Predictions of a model fitted to DFT for known or invented materials (not simulated directly)

[ML-HSE] Ca2Lu2O5 (P2_1/c, monoclinic), Zr substituting for Lu (remark: further charges may be stable): acceptor ionization energy (0/-) = 5.11 eV